Machine-learning estimates, not calculations

## tetragonal TiGa₃(001) on hexagonal SrCuAs(10-10)
surrogate r2SCAN+rVV10 results
remark: this method failed a lab check: work of separation
work of separation: 1.61 J/m²

## tetragonal FePt(001) on cubic MgS(100)
surrogate r2SCAN+rVV10 results
remark: this method failed a lab check: work of separation
work of separation: 1.44 J/m²

## cubic PdCu₃(110) on cubic TbHg(110)
surrogate r2SCAN+rVV10 results
work of separation: 3.18 J/m²

## trigonal Sb₂Te(0001) on cubic La(111)
surrogate r2SCAN+rVV10 results
work of separation: 1.99 J/m²

## Cmcm HfSi2(001) on Pmn21 Te2SO7(110)
surrogate r2SCAN+rVV10 results
remark: this method failed a lab check: work of separation
work of separation: 1.5 J/m²

## monoclinic In₂Ge₂O₇(110) on orthorhombic Si₂CN₄(100)
surrogate r2SCAN+rVV10 results
work of separation: 1.94 J/m²

## P-4m2 AlGaAs2(100) [zincblende (110)] on I-42d AgInS2(110)
surrogate r2SCAN+rVV10 results
work of separation: 1.63 J/m²

## tetragonal YSi₂(001) on rock-salt ThP(100)
surrogate r2SCAN+rVV10 results
work of separation: 1.53 J/m²

## cubic Nb₃Sn(100) on orthorhombic HfTe₅(010)
surrogate r2SCAN+rVV10 results
work of separation: 1.79 J/m²

## cubic LaAlO₃(110) on tetragonal CdZnTe₂(100) [zincblende (110)]
surrogate r2SCAN+rVV10 results
work of separation: 0.4 J/m²

## tetragonal Nb₃Si₂(100) on hexagonal Nb₃S₄(10-10)
surrogate r2SCAN+rVV10 results
work of separation: 2.99 J/m²

## trigonal Ti₆O(0001) on tetragonal Nb₅Si₃(110)
surrogate r2SCAN+rVV10 results
work of separation: 4.89 J/m²

## cubic LaPd₃(111) on tetragonal FeNi(101)
surrogate r2SCAN+rVV10 results
work of separation: 2.86 J/m²

## La(001) coating on B-terminated TaB₂(0001)
surrogate r2SCAN+rVV10 results
remark: this method has passed no lab check, and failed one on pairs that react
work of separation: 3.65 J/m²

## rhombohedral Ni₃Se₂(01-12) on orthorhombic LiB₃O₅(100)
surrogate r2SCAN+rVV10 results
remark: this method failed a lab check: work of separation
work of separation: 0.45 J/m²

## ε-GaSe(0001) on trigonal Ge₂Sb₂Te₅(0001)
surrogate r2SCAN+rVV10 results
work of separation: 0.22 J/m²

## tetragonal TaO₂(100) on orthorhombic ScAlO₃(100)
surrogate r2SCAN+rVV10 results
remark: this method failed a lab check: work of separation
work of separation: 2.16 J/m²

## trigonal Ti₆O(10-10) on tetragonal CuBSe₂(103)
surrogate r2SCAN+rVV10 results
remark: this method failed a lab check: work of separation
work of separation: 3.3 J/m²

## hexagonal Co(10-10) on tetragonal LaOF(100)
surrogate r2SCAN+rVV10 results
remark: this method failed a lab check: work of separation
work of separation: 1.42 J/m²

## cubic ScAl₃(110) on tetragonal HgCdTe₂(100) [zincblende (110)]
surrogate r2SCAN+rVV10 results
remark: this method failed a lab check: work of separation
work of separation: 1.37 J/m²

## hexagonal Zr₅Al₃C(10-11) on rhombohedral Ca₂PI(10-14)
surrogate r2SCAN+rVV10 results
remark: this method failed a lab check: work of separation
work of separation: 1.33 J/m²

## monoclinic Ni₃Sn₄(001) on tetragonal HfH₂(101)
surrogate r2SCAN+rVV10 results
work of separation: 2.2 J/m²

## fcc Al(110) on TaN(10-10) [P-62m]
surrogate r2SCAN+rVV10 results
work of separation: 3.6 J/m²

## tetragonal InGaSb₂(001) [zincblende (100)] on rhombohedral CuAlO₂(01-12)
surrogate r2SCAN+rVV10 results
work of separation: 0.46 J/m²

## cubic SrTl(110) on orthorhombic NiSi(001)
surrogate r2SCAN+rVV10 results
work of separation: 2 J/m²

## Ag(001) coating on C-terminated W₂C(110)
surrogate r2SCAN+rVV10 results
remark: this method has passed no lab check, and failed one on pairs that react
work of separation: 2.17 J/m²

## Pm-3m CoGa(110) on R-3m KErS2(0001)
surrogate r2SCAN+rVV10 results
remark: this method failed a lab check: work of separation
work of separation: 0.37 J/m²

## WC-type MoP(10-11) on CsCl-type TlCl(110)
surrogate r2SCAN+rVV10 results
remark: this method failed a lab check: work of separation
work of separation: 1.01 J/m²

## antifluorite Rh₂P(111) on trigonal Pr₂O₂S(0001)
surrogate r2SCAN+rVV10 results
remark: this method failed a lab check: work of separation
work of separation: 1.62 J/m²

## tetragonal CuAl₂(110) on rhombohedral Ga₂O₃(0001)
surrogate r2SCAN+rVV10 results
remark: this method failed a lab check: work of separation
work of separation: 2.72 J/m²

## Fm-3m LaH2(111) on I4/m CsAgO(100)
surrogate r2SCAN+rVV10 results
remark: this method failed a lab check: work of separation
work of separation: 0.71 J/m²

## L12 CuAu₃(111) on cubic TiIr₃(110)
surrogate r2SCAN+rVV10 results
work of separation: 3.27 J/m²